# Surrogate-model predictions for real and hypothetical materials (not first-principles results)

Ti3Al2Fe9Ge2 (R-3m) | ML-r²SCAN | electrical resistivity at 300 K 72 uOhm cm
LiCu2Ge2 (P-4m2) | ML-r²SCAN | electrical resistivity at 300 K 11 uOhm cm
ScRhSb (F-43m) | ML-r²SCAN | electrical resistivity at 300 K 28 uOhm cm
Ca2Pd3P3 (Immm) | ML-r²SCAN | electrical resistivity at 300 K 45 uOhm cm
Nb6Si2C (P-62m) | ML-r²SCAN | electrical resistivity at 300 K 38 uOhm cm
Ga2TiSe4 (C2/c) | ML-PBEsol | electrical resistivity at 300 K 129 uOhm cm
CuIr3Pt3Au (Immm) | ML-PBEsol + SOC | electrical resistivity at 300 K 20 uOhm cm
ScTiZn2In9Se6 (R3) | ML-r²SCAN | electrical resistivity at 300 K 120 uOhm cm
RuFe2 (P-1) | ML-r²SCAN | electrical resistivity at 300 K 34 uOhm cm
NiAgBi2 (P-3m1) | ML-r²SCAN | electrical resistivity at 300 K 14 uOhm cm
Ti7Ga30SiPd5Ru35 (P4/mmm) | ML-r²SCAN | electrical resistivity at 300 K 17 uOhm cm
Sr8YIn7 (P-3) | ML-r²SCAN | electrical resistivity at 300 K 89 uOhm cm
Ti4ZrN3 (P6_3/mmc) | ML-r²SCAN | electrical resistivity at 300 K 52 uOhm cm
FeB2 (P63/mmc) | ML-r²SCAN | electrical resistivity at 300 K 54 uOhm cm
W3Ni (Ibam) | ML-r²SCAN | electrical resistivity at 300 K 23 uOhm cm
ZrFe6Sn6 (P6/mmm) | ML-PBEsol | electrical resistivity at 300 K 118 uOhm cm